MoPrO₄Cl (space group P2₁/c, monoclinic) (T/K = 300) was studied in ML-r²SCAN, where its lattice thermal conductivity κl in the absence of isotopic disorder equals 1.43 W/mK.
glassy 41.8Al₂O₃-53.9SiO₂-4.3SrO (mol%) was studied in ML-r²SCAN (remark: a learned potential made the glass), where its estimated bandgap energy with band tails included equals 4.40 eV.
Within ML-r²SCAN, a (100)-oriented AlAu₈Cu₂ surface (space group C2/m, monoclinic) is found to have a surface energy per unit area of 1.04 J/m2.
Within ML-r2SCAN+rVV10, glassy 63.7Nb₂O₅-13.3La₂O₃-23HfO₂ (mol%) (remark: a learned potential made the glass) is found to have an energy of formation of -3.11 eV per atom.
A dilute S impurity in Au (space group Fm3̄m, cubic) was studied in ML-r²SCAN, where its dissolution energy from the elemental solute equals 1.44 eV.
Within ML-r2SCAN+rVV10 with HSE06 band edges, monolayer PtSe2 on TiN(100) (remark: this method failed a lab check) is found to have a Schottky barrier Φn of 0.49 eV.
Migration of the Al interstitial in Al₇Y₂SbO₁₆ (space group P3̄m1, trigonal) (ion charge: 2, path: the easiest) was studied in ML-r2SCAN on a learned potential's paths, where its Em equals 2.13 eV.
Within ML-HSE06 + SOC, the AlGaAs (Al content 37.5%)/In₀.₃₁₂₅Ga₀.₆₈₇₅As₀.₆₂₅Sb₀.₃₇₅ interface (substrate: GaAs(001)) (remark: this method failed a lab check) is found to have a barrier height for holes going from Al₀.₃₇₅Ga₀.₆₂₅As to In₀.₃₁₂₅Ga₀.₆₈₇₅As₀.₆₂₅Sb₀.₃₇₅ of -0.89 eV.